Machine-learning estimates, not calculations

When a Ni (100)/Bi (0001) stack is calculated with ML-predicted r2SCAN+rVV10, the work of separation is 1.7 J/m².
We ran ML-predicted r2SCAN+rVV10 on a Ti3AlN (100)/AlNbO4 (001) stack (remark: this method failed a lab check: work of separation) and found that its work of separation is 1.4 J/m².
We ran ML-predicted r2SCAN+rVV10 on a NiAs (10-10)/CoSi (110) stack and found that its work of separation is 2.2 J/m².
When a Pt (110)/BaH2 (001) stack is calculated with ML-predicted r2SCAN+rVV10 (remark: this method failed a lab check: work of separation), the work of separation is 2.5 J/m².
We ran ML-predicted r2SCAN+rVV10 on a β-W (100)/TbHg (110) stack and found that its work of separation is 3.4 J/m².
When a NbAs (001)/Hf3Te2 (001) stack is calculated with ML-predicted r2SCAN+rVV10, the work of separation is 1.8 J/m².
When a Cu2GeTe3 (101)/Cs2PtCl6 (111) stack is calculated with ML-predicted r2SCAN+rVV10 (remark: this method failed a lab check: work of separation), the work of separation is 0.4 J/m².
When a PdF4 (100)/GaF3 (10-14) stack is calculated with ML-predicted r2SCAN+rVV10, the work of separation is 1 J/m².
When a Rh (100)/LuRh2 (111) stack is calculated with ML-predicted r2SCAN+rVV10, the work of separation is 4.7 J/m².
When a HfH2 (112)/KLaTe2 (0001) stack is calculated with ML-predicted r2SCAN+rVV10 (remark: this method failed a lab check: work of separation), the work of separation is 0.5 J/m².
When a TbHg (100)/Ti2InN (0001) stack is calculated with ML-predicted r2SCAN+rVV10, the work of separation is 3.3 J/m².
When a Ta3N5 (001)/TiO2 (101) [I4_1/amd] stack is calculated with ML-predicted r2SCAN+rVV10, the work of separation is 2 J/m².
When a NdSe (100)/cubic TaN (100) stack is calculated with ML-predicted r2SCAN+rVV10, the work of separation is 1.3 J/m².
When Fm-3m Co2MnSi(110) on P63/mmc Ho(10-10) is calculated with ML-predicted r2SCAN+rVV10, the work of separation is 3.4 J/m².
When P42/n Hf3Ge(100) on Cmcm HfGe2(010) is calculated with ML-predicted r2SCAN+rVV10, the work of separation is 3.6 J/m².
We ran ML-predicted r2SCAN+rVV10 on a Ti3Ge (110)/InSbS3 (001) stack (remark: this method failed a lab check: work of separation) and found that its work of separation is 2.6 J/m².
We ran ML-predicted r2SCAN+rVV10 on a film of Al3Sc (111) on VSi2 (0001) (C40 type) (remark: this method has passed no lab check, and failed one on pairs that react) and found that its work of separation is 2.9 J/m².
We ran ML-predicted r2SCAN+rVV10 on a Nb (110)/SrRuO3 (010) stack and found that its work of separation is 5.4 J/m².
We ran ML-predicted r2SCAN+rVV10 on P3221 SiO2(10-11) on Pm-3m Ca3BiN(110) and found that its work of separation is 2.1 J/m².
We ran ML-predicted r2SCAN+rVV10 on a VFeSb (110)/CuAlTe2 (110) stack and found that its work of separation is 2 J/m².
We ran ML-predicted r2SCAN+rVV10 on a Bi (01-12)/MgCu2 (110) stack and found that its work of separation is 1.8 J/m².
We ran ML-predicted r2SCAN+rVV10 on an YScO3 (100)/ZnSe (110) stack and found that its work of separation is 1.2 J/m².
When a DyH2 (111)/Zr2Se (010) stack is calculated with ML-predicted r2SCAN+rVV10, the work of separation is 1.8 J/m².
We ran ML-predicted r2SCAN+rVV10 on a Pb2OClF (001)/Cu2ZnGeSe4 (101) stack and found that its work of separation is 0.8 J/m².